Machine-learning estimates, not calculations

| compound | theory | interfacial work of separation [J/m^2] |
|---|---|---|
| I4/mcm Hf2Si(101) on Pnma ZrPtGe(101) | ML-r2SCAN+rVV10 | 3.55 |
| Ta2Si(112)/MoP(0001) interface | ML-r2SCAN+rVV10 | 5.24 |